{"compound": "Li7NbSe3S3O24", "space_group": "Pnma", "method": "ML-r2SCAN", "static permittivity": 8.1}